# Surrogate-model predictions for known or invented materials

crystal & theory & remark & interfacial work of separation [J/m2] \\
\hline
monoclinic Gd$_3$BiO$_3$(100)/trigonal AgScSe$_2$(10-14) & ML-r²SCAN+rVV10 & this method failed a lab check & 1.2 \\
Cr(110)/ZrC(001) (rock salt structure) & ML-r²SCAN+rVV10 & this method failed a lab check & 3.0 \\